Calculated results with some random noise added

wurtzite GaN (P63mc), substitutional phosphorus on the nitrogen sublattice paired with a vacant nitrogen site by approximate HSE06 => 0/-1 thermodynamic level (from VBM) 3.16 eV
AlN (P63mc), interstitial Ge diffusion, wurtzite, charge +4 by approximate r2SCAN (remark: In r2SCAN a form with the displaced host atom further from the guest, or the host further rearranged, lies up to 0.5 eV below the lowest compact form) => migration energy (within the (0 0 1) plane) 2.02 eV
bixbyite In2O3, extra O atom between lattice sites directly beside the Si-on-In substitution by approximate HSE06 => transition level above valence band (+1/-1) 2.03 eV
monoclinic ZrO2, N_O-Nb_Zr complex by approximate HSE06 (remark: N_O–Nb_Zr(+6) may not be converged; N_O–Nb_Zr(+5) may not be converged) => transition level above valence band (+6/+5) 0.71 eV
rutile GeO2 (P42/mnm), V_O defect immediately neighbouring a vacant O site by approximate HSE06 => +2/+1 ionization level above the VBM 2.77 eV
HfZrO4 (Pc), single Y atom replacing Zr directly beside interstitial H, an ordered alloy by approximate HSE06 => fixed-charge binding energy for Y_Zr(-1) + H_i(+1) → Y_Zr–H_i(0) 0.34 eV
sapphire (Al2O3), Ca on Al's site next to Cl on O's site by approximate HSE06 => binding energy (positive if they attract) (Ca_Al(+1) + Cl_O(+1) → Ca_Al–Cl_O(+2)) 1.06 eV
4H-SiC, nearest-neighbor pair of silicon replacing a carbon atom and aluminum on the silicon site by approximate HSE06 (remark: Al_Si–Si_C(+4) may not be converged) => binding energy for Al_Si(0) + Si_C(+1) + 3 h⁺ → Al_Si–Si_C(+4) 1.87 eV
monoclinic Ga2O3, missing O atom by approximate HSE06 => transition level above valence band (+2/0) 2.56 eV
silicon, In substituting for Si by approximate HSE06 => transition level above valence band (0/-1) 0.16 eV
monoclinic HfO2 (P21/c), nearest-neighbour configuration of Li at an interstitial site and substitutional La on the Hf site by approximate HSE06 (remark: the host may rearrange around La_Hf(+2)) => equilibrium binding energy at the host's own trapped hole's level -0.08 eV
molybdenite (MoS2) (P63/mmc), Ta on Mo's site next to a vacancy of S by approximate HSE06 => binding energy when E_F lies at mid-gap -0.14 eV
MgO, Cl on the O site paired with a O vacancy in charge state +3, rock-salt by approximate r2SCAN => migration barrier (in all three dimensions) 2.17 eV
TiSi2, vacancy-mediated As_Si (V_Si partner), C54 by approximate r2SCAN => long-range migration barrier (along [3 -1 0]) 1.02 eV
zinc-blende GaP, nearest-neighbour configuration of substitutional Cd on the Ga site and the S-on-P substitution by approximate HSE06 => neutral complex dissociation energy 3.09 eV
BN (F-43m), complex of carbon at a boron site and sulfur replacing a nitrogen atom by approximate HSE06 (remark: C_B–S_N(-2) can rearrange into a lower defect; C_B–S_N(-2) has rearranged away from the named sites; C_B–S_N can rearrange into a lower defect) => complex binding energy, C_B(-1) + S_N(+1) + 2 e⁻ → C_B–S_N(-2) 1.41 eV
rhombohedral YOF, Pt atom at an interstitial site, q = 0 by approximate r2SCAN => rate-limiting migration barrier (within the (0 0 1) plane) 1.91 eV
InGaZnO4 (P2/m), zinc in place of one gallium atom next to the gallium vacancy, an ordered alloy by approximate HSE06 (remark: Zn_Ga–v_Ga(-4) may not be converged; v_Ga can rearrange into a lower defect) => pair binding energy at total charge -4 -1.47 eV
zinc-blende GaAs, Ga on As's site next to interstitial Li by approximate HSE06 => 0/-1 level, VBM-referenced 0.48 eV
wurtzite ZnO, Al_Zn-Cu_Zn pair by approximate HSE06 => ε(+1/0) − E_V 2.3 eV
C (Fd-3m), nearest-neighbour pair of Al at a site normally held by C and Si substituting for C by approximate HSE06 => binding energy of the +1 complex 1.47 eV
La2O3 (P-3m1), interstitial Sb diffusion, hexagonal, charge -1 by approximate r2SCAN => rate-limiting migration barrier (within the (0 0 1) plane) 0 eV
HfSiO4 (I41/amd), Ti_Hf substitution paired with a Hf vacancy by approximate HSE06 => ε(0/-2) above the valence band maximum 2.12 eV
zinc-blende SiGe, one B atom in place of a host Si atom in the first coordination shell of substitutional B on the Ge site, an ordered alloy by approximate HSE06 (remark: at or just beyond a band edge in HSE06) => 0/-2 ionization level above the VBM -0.42 eV